According to ML-DFT-r2SCAN, crystalline Zr3AlN4 on amorphous SiO2 (remark: a learned potential made the glass) has an unrelaxed work of adhesion of 1.34 J m⁻². At the ML model of a dielectric-dependent hybrid + spin-orbit coupling level, the Sr0.5Ba0.5TiO3/Pb0.5Ba0.5TiO3 heterojunction, (001) orientation, at the in-plane lattice constant of SrTi0.75Ge0.25O3 (remark: this method failed a lab check) shows a conduction-band offset (Ba0.5Pb0.5TiO3 minus Ba0.5Sr0.5TiO3) of -0.06 eV. At the ML-r²SCAN+U level, triclinic YBi3Fe4O12 [#1] shows an estimated band gap of 2.48 eV. According to ML-DFT-r2SCAN, hexagonal Sr15Pa9V2O40 [#189] has a bulk modulus B0 of 121 GPa. At the ML-r²SCAN+rVV10 level, P6/mmm CoSn(10-10) on I4mm Pb2ZrTiO6(100) [perovskite (110)] (remark: this method failed a lab check) shows an ideal work of separation of 1.47 J m⁻². According to ML-r²SCAN+rVV10, bilayer LuI3 (remark: this method failed a lab check) has a W_sep of 0.185 J m⁻². According to ML-DFT-r2SCAN, Hf12Fe9Ni3Te4Mo2 [Pmmm] has an estimated band gap of 0.00 eV. According to ML-DFT-r2SCAN, tetragonal NbBa [#87] has an E_f of 0.25 eV atom⁻¹. According to ML-r²SCAN+rVV10, I4mm Pb2ZrTiO6(110) [perovskite (100)] on P63/mmc MoTe2(0001), fit 2 (remark: this method failed a lab check) has an ideal work of separation of 0.49 J m⁻². According to ML-DFT-r2SCAN, rhombohedral Ca2TeO [#160] has a r2SCAN electronic dielectric constant of 4.84. At the ML-r²SCAN+rVV10 level, the (10-1) surface plane of triclinic BAu3(NO2)4(NO3)16 [#2] shows a surface energy per unit area of 0.23 J m⁻². At the ML-DFT-r2SCAN level, BaSb(PO4)2 [P-3] (at 300 K) shows a lattice contribution to thermal conductivity in the isotopically pure limit of 1.43 W m-1 K-1. According to ML-r²SCAN+U, triclinic Y8Cu7O19 [#2] has an estimated band gap of 1.34 eV. According to ML-DFT-r2SCAN, the (001) surface plane of orthorhombic Ti11Sb8 [#62] has a work function Φ of 3.97 eV. At the ML-r²SCAN+rVV10 with HSE06 band edges level, AgMg(110) bonded to SnO2(101) shows an Ec − EF at the interface of -0.29 eV. At the ML-DFT-r2SCAN level, Sn and Ti on each other's sites in TiSn3O8 [Immm] (charge: 0) shows an antisite pair formation energy (nearby sites) of -0.17 eV.